Q: What does ML-HSE06, on the structure from r2SCAN+U give for TiNbO3N in Fmm2, #42?
A: The electronic permittivity is 6.9.

Q: What does ML-DFT-r2SCAN give for MgAs4 in P4_12_12, #92?
A: The electronic permittivity by r2SCAN is 11.

Task: estimate the ML-DFT-r2SCAN result for PbAuO2 in P-1, #2.
Answer: electronic permittivity 7.2

Task: estimate the ML-r2SCAN and r2SCAN+rVV10 result for Sn3O2(SeO3) in P1, #1.
Answer: electronic permittivity 5.2